# Surrogate-model predictions for materials that may not exist (not simulated directly)

Task: estimate the ML-DFT (r2SCAN) result for KZP [R-3c, rhombohedral].
Answer: electronic permittivity by r2SCAN 2.8

Task: estimate the ML-r2SCAN+rVV10 with HSE06 band edges result for Cmce P(010) deposited on P4/nmm Ba2OTe(001).
Answer: valence offset (film less substrate) 0.3 eV